Please note that all values here are machine-learned estimates of the indicated method's results, not actual calculations or measurements. Some random noise has been added.

Method: ML-HSE06; property: pairing energy (isolated neutral defects minus neutral pair, positive if bound); structure: a single vanadium atom replacing Si with the Co interstitial as its nearest neighbour in Si2N2O (Cmc21); value: 1.89 eV.
With ML-r2SCAN, the bulk-to-interface segregation energy for As on a host lattice site at the interface that SiGe(110) forms with Ir (remark: an idealized interface) is about -0.68 eV.
The complex binding energy (sum of the two neutral formation energies minus that of the neutral pair) obtained with ML-HSE06 for interstitial Ta and Cu on the Ge sublattice on neighbouring sites in germanium is about 2.4 eV.
Turning to a defect pair in SiGe, ordered as zinc blende (the real alloy is random) with the Ca_Si substitutional defect next to Br substituting for Ge, the ML-HSE06 binding energy (separated minus paired, all defects neutral) amounts to 3.3 eV.
Based on ML-r2SCAN+rVV10, the relaxed separation energy per unit area for Pb(001) bonded to Al-ended Ti2AlN(0001) (211 MAX structure) with a sheet density of 4.2e14 C atoms per cm² in between (remark: this method has passed no lab check, and failed one on pairs that react) is estimated at about 1.04 J/m2.
The value we adopt for the ML-HSE06 pair binding energy of one S atom in place of a host As atom immediately neighbouring Ag at a site normally held by In in In0.5Ga0.5As, with In and Ga in alternate (001) planes (the real alloy is mostly random) (remark: all defects neutral) is 0.92 eV.
As for silicon with a substitutional Nb atom sitting right next to Hf at an interstitial site (remark: all defects neutral), the pair binding energy with ML-HSE06 comes out at 1.76 eV.
We consider the nearest-neighbour configuration of Se substituting for O and Bi occupying one Sc site in Sc2O3 (remark: all defects neutral), for which the ML-HSE06 binding energy is 0.4 eV.
The predicted relaxed separation energy per unit area for an overlayer of Ag(111) on β-YF3-type YF3(001) with Cr impurities at 2.3e14 cm⁻² at the buried interface (remark: this method failed a lab check: a work of adhesion's change between two substrates), using ML-r2SCAN+rVV10, is 0.85 J/m².
The value we adopt for the ML-HSE06 neutral binding energy (referenced to the two isolated neutral defects, positive if pairing is favoured) of substitutional Al on the Hf site paired with a vacancy left by a missing Zr atom at nearest-neighbour distance in HfZrO4 is 0.6 eV.
